Rough figures, taken from calculations and perturbed at random

approximate HSE run on monoclinic ZrO2 (P21/c), N on O's site next to Nb on Zr's site finished: Eb ((N_O–Nb_Zr)^{-} from N_O^{-} + Nb_Zr^{0}, energy cost of separating the pair) = -0.06 eV
approximate HSE run on bixbyite indium sesquioxide (Ia-3), Si_In-Ga_In complex finished: Eb (neutral pair from neutral constituents, energy cost of separating the pair) = 0.55 eV
approximate HSE run on ZrSiO4 (I41/amd), vacancy of O next to a vacancy of Zr (remark: v_Zr(-4) may not be converged) finished: Eb ((V_O–V_Zr)^{2-} from V_O^{2+} + V_Zr^{4-}, energy cost of separating the pair) = 3.39 eV
approximate HSE run on disilicon dinitride oxide (Cmc21), P_Si-B_Si complex (remark: some electrons of B_Si–P_Si(-4) may be the host's own; B_Si–P_Si(-4) may not be converged; the host may rearrange around B_Si–P_Si(-4); some electrons of P_Si(-3) may be the host's own) finished: Eb ((B_Si–P_Si)^{4-} from B_Si^{-} + P_Si^{3-}, energy cost of separating the pair) = -1.06 eV
approximate HSE run on wurtzite ZnO (P63mc), Li on Zn's site next to a vacancy of Zn (remark: Li_Zn probably holds its hole too weakly here) finished: Eb ((Li_Zn–V_Zn)^{-} from Li_Zn^{-} + V_Zn^{0}, energy cost of separating the pair) = 0.29 eV
approximate HSE run on monoclinic gallia, Li_Ga-Be_Ga complex finished: Eb (neutral pair from neutral constituents, energy cost of separating the pair) = 0.64 eV
approximate HSE run on Cu2O (Pn-3m), N on O's site next to interstitial H finished: Eb (neutral pair from neutral constituents, energy cost of separating the pair) = 2.39 eV
approximate HSE run on indium gallium zinc oxide (P2/m), V_Zn-Hf_In complex, an ordered alloy finished: Eb ((Hf_In–V_Zn)^{-} from Hf_In^{+} + V_Zn^{2-}, energy cost of separating the pair) = 1 eV
approximate HSE run on hafnium zirconate (Pc), Sr_Hf-Si_Hf complex, an ordered alloy (remark: the host may rearrange around Si_Hf–Sr_Hf(0)) finished: Eb ((Si_Hf–Sr_Hf)^{0} from Si_Hf^{0} + Sr_Hf^{0}, energy cost of separating the pair) = 1.62 eV
approximate HSE run on rutile stannic oxide, Ta_Sn-Sb_Sn complex finished: Eb (EF at the CBM, energy cost of separating the pair) = -0.14 eV
approximate HSE run on ferroelectric orthorhombic hafnium dioxide, H_i-V_Hf complex (remark: the host may rearrange around v_Hf–H_i(+1); v_Hf(0) can rearrange into a lower defect; the host may rearrange around v_Hf(0); v_Hf can rearrange into a lower defect) finished: Eb ((V_Hf–H_i)^{+} from V_Hf^{0} + H_i^{+}, energy cost of separating the pair) = 1.13 eV
approximate HSE run on theta-Al2O3 (C2/m), Hf on Al's site next to N on O's site finished: Eb ((Hf_Al–N_O)^{+} from Hf_Al^{+} + N_O^{0}, energy cost of separating the pair) = -0.25 eV
approximate HSE run on zinc-blende gallium(III) arsenide, H_i-Te_As complex finished: Eb (neutral pair from neutral constituents, energy cost of separating the pair) = 1.46 eV
approximate HSE run on cubic diamond (carbon), S_C-S_C complex finished: Eb (neutral pair from neutral constituents, energy cost of separating the pair) = 1.65 eV
approximate HSE run on hafnon (hafnium orthosilicate), V_O-Y_Hf complex (remark: some electrons of v_O(-3) may be the host's own) finished: Eb (EF at the CBM, energy cost of separating the pair) = -1.92 eV
approximate HSE run on wurtzite gallium(III) nitride (P63mc), In_Ga-In_Ga complex finished: Eb (neutral pair from neutral constituents, energy cost of separating the pair) = 0.03 eV